{"compound": "GeSe monolayer supported on TiC(100)", "method": "ML-r2SCAN+rVV10", "Wad (unrelaxed) [J/m2]": 0.90}
{"compound": "monolayer α-In2Se3 (tetrahedral In down) on graphite", "method": "ML-r2SCAN+rVV10", "Wad (unrelaxed) [J/m2]": 0.27}
{"compound": "Bi2Te3 monolayer supported on Ir(100)", "method": "ML-r2SCAN+rVV10", "Wad (unrelaxed) [J/m2]": 2.86}
{"compound": "HfS2 monolayer supported on As(01-12)", "method": "ML-r2SCAN+rVV10", "Wad (unrelaxed) [J/m2]": 0.34}
{"compound": "MoSi2N4 monolayer supported on Ag(111)", "method": "ML-r2SCAN+rVV10", "Wad (unrelaxed) [J/m2]": 0.45}
{"compound": "monolayer PbI2 on Ag(110)", "method": "ML-r2SCAN+rVV10", "Wad (unrelaxed) [J/m2]": 0.43}
{"compound": "WSe2 monolayer supported on Hf(0001)", "method": "ML-r2SCAN+rVV10", "Wad (unrelaxed) [J/m2]": 1.67}
{"compound": "antimonene monolayer supported on Ru(0001)", "method": "ML-r2SCAN+rVV10", "Wad (unrelaxed) [J/m2]": 1.94}
{"compound": "monolayer arsenene on NiSi2(111)", "method": "ML-r2SCAN+rVV10", "Wad (unrelaxed) [J/m2]": 0.73}
{"compound": "monolayer WS2 on Ti2CCl2", "method": "ML-r2SCAN+rVV10", "Wad (unrelaxed) [J/m2]": 0.30}
{"compound": "monolayer MoSi2N4 on IrTe2", "method": "ML-r2SCAN+rVV10", "Wad (unrelaxed) [J/m2]": 0.29}
{"compound": "ZrSe2 monolayer supported on TiN(100)", "method": "ML-r2SCAN+rVV10", "Wad (unrelaxed) [J/m2]": 1.00}
{"compound": "Bi2Se3 monolayer supported on Cu3Au(111)", "method": "ML-r2SCAN+rVV10", "Wad (unrelaxed) [J/m2]": 0.93}
{"compound": "monolayer WSe2 on Sb(0001)", "method": "ML-r2SCAN+rVV10", "Wad (unrelaxed) [J/m2]": 0.26}
{"compound": "h-BN monolayer supported on Bi(0001)", "method": "ML-r2SCAN+rVV10", "Wad (unrelaxed) [J/m2]": 0.23}
{"compound": "PtSe2 monolayer supported on VTe2", "method": "ML-r2SCAN+rVV10", "Wad (unrelaxed) [J/m2]": 0.29}